| crystal | space group | system | method | remark | result |
|---|---|---|---|---|---|
| Fe3Ga9Cr2O21 | R-3c | - | ML-HSE06 | - | predicted E_gap 3.50 eV |
| Ru3NbTa2 | P4/mmm | (Nb_Ru + Ru_Nb) defect complex, charge: 0 | ML-r²SCAN | - | formation energy of a close antisite pair 0.63 eV |
| Bi7Fe7As18O48 | P1 | - | ML-r²SCAN | without LO-TO splitting | highest optical phonon frequency at Γ 830 cm-1 |
| Co2MoAsN | C2/m | neutral Mo vacancy defect, molybdenum-rich environment | ML-r²SCAN | - | formation energy E_f 0.91 eV |
| ordered In0.25Ga0.75P | Pmn2_1 | - | ML-r²SCAN | - | r2SCAN-calculated ε_inf 9.5 |
| IrSn2 deposited on Ge(100) | - | - | ML-r²SCAN with HSE06 band edges | this method failed a lab check | n-type Schottky barrier height 0.69 eV |
| tin | Fd-3m | isolated Si solute atom | ML-r²SCAN | - | dissolution energy from the elemental solute 0.75 eV |
| MoSe2 monolayer/Mo(100) interface | - | - | ML-r²SCAN+rVV10 with HSE06 band edges | this method failed a lab check | n-type Schottky barrier height 0.75 eV |